According to ML-r2SCAN meta-GGA, the InP(110)–ScGa interface has an interfacial energy σ of -0.8 J/m². At the ML-r2SCAN meta-GGA level, the 6H-SiC(0001)–ScPd interface shows an interfacial energy σ of 1.5 J/m².